Machine-learning estimates for materials that may not exist.

At the ML-r2SCAN+rVV10 level, a (110)-oriented CuGa3P2Te2 surface [No. 115] shows an ionization potential of 5.04 eV.

At the ML-r2SCAN+rVV10 level, a (10-10)-oriented Na2OS surface [No. 164] shows an ionization potential of 3.18 eV.

According to ML-r2SCAN, a (0001)-oriented Cs3As2Cl9 surface [No. 164] has an ionization potential of 5.78 eV.

At the ML-r2SCAN level, a (001)-oriented Ca2MgHgS4 surface [No. 8] shows an ionization potential of 5.93 eV.

According to ML-r2SCAN, a (10-14)-oriented Ba4In2Se5 surface [No. 166] has an ionization potential of 3.63 eV.

At the ML-r2SCAN+rVV10 level, a (114)-oriented PbZnCl4 surface [No. 141] shows an ionization potential of 7.58 eV.

According to ML-r2SCAN, a (111)-oriented CdGd2O4 surface [No. 227] has an ionization potential of 3.93 eV.

At the ML-r2SCAN level, a (10-12)-oriented BaAs2O6 surface [No. 193] shows an ionization potential of 6.99 eV.

According to ML-r2SCAN+rVV10, the (10-12) surface of PaPo2 [P-3m1] has an ionization potential of 4.47 eV.

At the ML-r2SCAN level, a (001)-oriented SrAgScSe3 surface [No. 11] shows an ionization potential of 5.28 eV.

According to ML-r2SCAN, a (0001)-oriented TbCu3Te3 surface [No. 148] (remark: 4f levels left out) has an ionization potential of 4.90 eV.

According to ML-r2SCAN, the (100) surface of Dy2Be2SiO7 [P-421m] (remark: 4f levels left out) has an ionization potential of 6.13 eV.

According to ML-r2SCAN, a (010)-oriented YFeSiBi2O8 surface [No. 9] has an ionization potential of 5.83 eV.

At the ML-r2SCAN level, the (221) surface of V6Cr4Ni5O26 [Pnnm] shows an ionization potential of 5.92 eV.

According to ML-r2SCAN+rVV10, a (20-1)-oriented CuC6O4N6H4 surface [No. 12] has an ionization potential of 6.77 eV.

According to ML-r2SCAN, a (001)-oriented Na3PbAlSi2O8 surface [No. 18] has an ionization potential of 5.17 eV.